At the ML-r²SCAN with HSE06 band edges level, Mg replacing Ge (Mg_{Ge}) in Ge(SO3)2 (space group P21/c) (in the growth that favours it most) (remark: further charges may be stable) shows a defect formation energy at mid-gap of 2.19 eV.
At the ML-r²SCAN+rVV10 with HSE06 band edges level, Co on Ga's site in Ga2SbAs (space group P-4m2) (in the growth that favours it most) (remark: further charges may be stable) shows a defect formation energy at mid-gap of 1.20 eV.
At the ML-r²SCAN with HSE06 band edges level, Al replacing Si (Al_{Si}) in KGaSiO4 (space group P31c) (in the growth that favours it most) (remark: further charges may be stable) shows a defect formation energy at mid-gap of 0.64 eV.
At the ML model of the study of a defect (r²SCAN, against HSE06's band edges) level, a missing O atom (v_{O}) in Ra3HfSn2O9 (space group P-3m1) (remark: further charges may be stable) shows a defect formation energy (DFE) with E_F at the center of the band gap, under defect-favoring growth conditions of 0.01 eV.